Estimated by a model fitted to DFT

MoO2(001) [P42/mnm]/TiAl(101) [P4/mmm]
functional: ML-r2SCAN+rVV10
work of separation: 3.2 J/m²

Y3Ge4(001) [Cmcm]/HfTe5(021) [Cmcm]
functional: ML-r2SCAN+rVV10
work of separation: 1.2 J/m²